| crystal | space group | functional | interband ε2 at 5 eV |
|---|---|---|---|
| Ba₆Au₃P | P2₁/c, #14 | ML-DFT (r2SCAN) | 4.76 |
| Mg₄IrTe₃ | P4/mmm, #123 | ML-DFT (r2SCAN) | 9.8 |
| Dy₄Y₃Bi₂O₆ | P6₃mc, #186 | ML-DFT (r2SCAN) | 4.84 |
| ZrAu₄In | P-3m1, #164 | ML-DFT (r2SCAN) | 7.63 |
| LuSn₃N | Pm-3m, #221 | ML-DFT (r2SCAN) | 7.35 |
| HoPtIr | Pnma | ML-DFT (r2SCAN) | 8.7 |
| BaBi2As2 | R-3m | ML-r²SCAN+rVV10 | 7.06 |
| Sn6OS5 | C2/m | ML-r²SCAN+rVV10 | 6.87 |
| Zr₆Ta₂C₇ | Fm-3m, #225 | ML-DFT (r2SCAN) | 9.8 |
| Sc5Ni2Ge | I4/mcm | ML-DFT (r2SCAN) | 7.03 |
| Sc₃Pt₂Cu₃ | P-62m, #189 | ML-DFT (r2SCAN) | 8.00 |
| Sc₂Al₅ | P4/mbm, #127 | ML-DFT (r2SCAN) | 9.8 |
| ThHf₂As₂ | P4/mbm, #127 | ML-DFT (r2SCAN) | 10.8 |
| Ga₅Mo₄Rh | P4/mmm, #123 | ML-DFT (r2SCAN) | 10.1 |
| Ti₄ZnBiC₂ | P-6m2, #187 | ML-DFT (r2SCAN) | 11.8 |
| Nb₅PdRh₄ | P4/mmm, #123 | ML-DFT (r2SCAN) | 13.1 |
| Ba₈Al₁₆Zn₃GaAu₁₂ | P6₃/mmc, #194 | ML-DFT (r2SCAN) | 4.99 |
| Ca₄ZnIn₂ | P3m1, #156 | ML-DFT (r2SCAN) | 4.16 |
| LaAu₂Sn | Fm-3m, #225 | ML-DFT (r2SCAN) | 7.46 |
| Ba₆MgCd₆Sn₅ | Cm, #8 | ML-DFT (r2SCAN) | 4.31 |
| TiV₂Pt | P4mm, #99 | ML-DFT (r2SCAN) | 10.2 |
| YPtCuZn₂ | I4mm, #107 | ML-DFT (r2SCAN) | 5.85 |
| Zr₅NiSb₃ | P6₃/mcm, #193 | ML-DFT (r2SCAN) | 12.1 |
| Lu₄Zn₅Ge₆ | Cmc2₁, #36 | ML-DFT (r2SCAN) | 9.2 |